Within ML-r²SCAN+rVV10, Se8H16Cl2N2OPtS (#2) is found to have a hole effective mass of 3.9 m_e. The (310) surface of KCuHfSe2S (Cmcm) was studied in ML-DFT-r2SCAN, where its γ_surf equals 0.40 J/m². A neutral Se vacancy (V_Se) in Sr5LaSe6 (#12) (Se-rich regime) was studied in ML-r²SCAN+rVV10, where its ΔE_f equals 5.31 eV. Within ML-DFT-r2SCAN, the (001) surface of Y3RhGa3 (Cmcm) is found to have a meta-GGA (r2SCAN) adsorption energy for *O of -2.67 eV. Within ML-HSE06 + spin-orbit coupling, In0.25Ga0.75As0.6875Sb0.3125/In0.3125Al0.6875As on GaAs(001) (remark: this method failed a lab check) is found to have a band offset VBM(In0.25Ga0.75As0.6875Sb0.3125) − VBM(In0.3125Al0.6875As) of 0.82 eV. the ZrNi/Ge(110) contact was studied in ML-DFT-r2SCAN, where its γ_int equals -0.13 J/m². Within ML-DFT-r2SCAN, V12Sn3As (#25) is found to have an estimated band gap of 0.00 eV. Within ML-r²SCAN+rVV10, the (110) surface of Pr8Tm4Ga3Sb6 (I-43d) is found to have a work function of 3.41 eV. amorphous As52Ge17Se26S5 was studied in an ML model of a learned potential, where its mass per unit volume equals 4.36 g/cc. The (100) facet of As3TeS6 (#11) was studied in ML-r²SCAN+rVV10, where its γ_surf equals 0.21 J/m². NdTiSbO6 (#24) was studied in ML-DFT-HSE06, where its optical permittivity ε_opt equals 4.04. In4Ge3O12 (#2) was studied in ML-r²SCAN+rVV10, where its ΔE_f equals -1.88 eV per atom.